Output of a DFT surrogate for possibly hypothetical materials

We ran ML-HSE06 on a learned potential's paths on Se migration by the vacancy mechanism in NaCuSe2 in Pnnm (charge: 1, path: the easiest) and found that its migration energy barrier is 0.77 eV.
We ran ML-r2SCAN+U on TlZnF$_3$ in Pm$\bar{3}$m (remark: without LO-TO splitting) and found that its maximum zone-center phonon frequency (no LO-TO splitting) is 359 cm^-1.
We ran ML-r2SCAN+rVV10 on glassy aluminum titanium hafnium barium oxide (Ti/(Al+Ti+Hf+Ba) = 0.33, Hf/(Al+Ti+Hf+Ba) = 0.18, Ba/(Al+Ti+Hf+Ba) = 0.06) (remark: a learned potential made the glass) and found that its mass per unit volume is 4.91 g/cc.
When TaRu on GaN(10-10) is calculated with ML-r2SCAN, the specific interface energy γ$_i$ is 0.94 J m⁻².
We ran ML-r2SCAN on TlGaW$_2$O$_8$ in P$\bar{3}$m1 and found that its conduction-band effective mass is 3.4 m₀.
When K$_3$(TeO$_4$)F in I4/mcm is calculated with ML-r2SCAN (remark: without LO-TO splitting), the maximum zone-center phonon frequency (no LO-TO splitting) is 813 cm^-1.
We ran ML-r2SCAN on K$_3$Li$_9$Y$_4$Hg$_8$ in P$\bar{1}$ and found that its heat of formation is -0.33 eV per atom.
When the LuSi/GaSb(110) interface is calculated with ML-r2SCAN, the specific interface energy γ$_i$ is 0.37 J m⁻².
We ran ML-HSE06 on Br substituting for O in NaHf$_2$(AsO$_4$)$_3$ in R$\bar{3}$c (remark: further charges may be stable) and found that its transition level ε(-1/0) measured from the VBM is 3.54 eV.
We ran ML-r2SCAN+rVV10 on amorphous Sb42Ge20Si4Te34 (remark: a learned potential made the glass) and found that its Young modulus is 28.5 GPa.
When Li2Pt2Ni in R-3m is calculated with ML-r2SCAN+rVV10, the G-modulus is 60 GPa.
When Zr$_2$MgZn$_2$Au$_2$In in P$\bar{4}$m2 is calculated with ML-r2SCAN, the G-modulus is 38.9 GPa.